Output of a DFT surrogate for known or invented materials

Nb2O5(100) with a Ba(110) overlayer by ML-r2SCAN+rVV10 (remark: this method failed a lab check) → interfacial work of separation 2.18 J/m^2
NiSi2(110) with an AgMg(110) overlayer by ML-r2SCAN+rVV10 (remark: this method failed a lab check) → interfacial work of separation 2.06 J/m^2